These calculated values have been blurred a little, so none is exact

Br diffusing interstitially in rutile germanium oxide (#136) (q=+1) was studied in approximate r2SCAN, where its [0 0 1] migration barrier equals 0.76 eV.